These calculated values have been blurred a little, so none is exact.

With exchange and correlation described by approximate hybrid DFT (HSE06), the binding energy Eb (energy cost of separating the pair) for neutral defects for substitutional As on the N site paired with interstitial N in hexagonal GaN is -0.61 eV.
Evaluating the dopant segregation energy (interface minus Si bulk) for Cl_i at the Si/Si0.75Ge0.25(001) heterointerface (2D concentration of 0.83×10¹⁴ atoms per cm²) (remark: the alloy is an ordered stand-in) with approximate DFT (r2SCAN) gives -0.03 eV.
Method: approximate DFT (r2SCAN); property: energy of the lowest-lying structure found with net charge 0 and pair distance 4.01 Å, referenced to the closest pair; structure: substitutional Al paired with substitutional P in diamond-cubic Ge; value: about 0.28 eV.
For the work per unit area to separate the interface into two free surfaces of Fm-3m Co2MnSi(110) on Fm-3m Ir(110), approximate r2SCAN+rVV10 yields 5.50 J/m².
The approximate hybrid DFT (HSE06) data give the (-/2-) charge transition level above the VBM for an Al-site vacancy in α-Al2O3 (remark: v_Al can rearrange into a lower defect) as 1.3 eV.
At the approximate HSE06 with spin–orbit coupling level, the ΔEv (first layer relative to the second layer) for Hg0.125Cd0.3125Mg0.5625S0.75Te0.25/InP on InP(110) is about -0.43 eV.
Note on substitutional C on the O site paired with substitutional Ta on the Hf site in orthorhombic hafnium oxide HfO2 (Pca2_1): binding energy Eb (energy cost of separating the pair) for (C_O-Ta_Hf)^3- formed from C_O^2- + Ta_Hf^- with approximate PBE0 is 0.27 eV.
With approximate DFT (r2SCAN), the unrelaxed work of separation for Cd3Sn on top of a-SiO2 (remark: a learned potential made the glass) is 0.50 J/m².
The approximate hybrid DFT (HSE06) data give the energy barrier for three-dimensional migration for diffusion of interstitial Cl in zincblende ZnSe (singly negative) as about 1.27 eV.
Estimated electron SBH shift for the tin dopant replacing silicon at site 1 of atomic plane 3 (coordinated by 4 Si) at the interface between silicon and amorphous Mo0.33Si0.67, sample 2 (approximate HSE06 with spin–orbit coupling): about -0.2 eV.
If approximate hybrid DFT (HSE06) is used for Ag on Cd's site next to interstitial H in zinc-blende CdTe (F-43m), the resulting binding energy Eb (energy cost of separating the pair) for Fermi level in the middle of the gap is about 0.8 eV.
Using approximate DFT (r2SCAN), we find that the energy of the lowest-lying structure found with net charge +2 and pair distance 4.5 Å, referenced to the closest pair for substitutional Sn on the Ga site paired with substitutional Sn on the Ga site in wurtzite GaN is about -0.2 eV.
Density functional theory with approximate r2SCAN (VASP, relaxed) puts the bulk-to-site segregation energy for a substitutional indium impurity at the amorphous-Ti0.50Si0.50-on-Si contact (sample 9, atomic plane 1, Si site 2, first shell of 5 Ti and 2 Si) at -0.9 eV.
This section concerns BAs(110) (F-43m) covered by AlInAs2(112) (P-4m2) [zincblende (110)], whose work per unit area to separate the interface into two free surfaces in approximate r2SCAN+rVV10 is 1.29 J/m².
Question: For a (20-23) GB in Ru with interstitial C at site 3, S substituting for Ru at the expanded site and the Ru atom at the compressed site removed, what is the segregation energy per point defect in approximate DFT (r2SCAN)? Answer: -1.4 eV.
